Calculated results with some random noise added

We ran approximate HSE06 on La on Hf's site next to N on O's site in polar orthorhombic HfO2 and found that its E(+1/0) − E_VBM is 1.36 eV.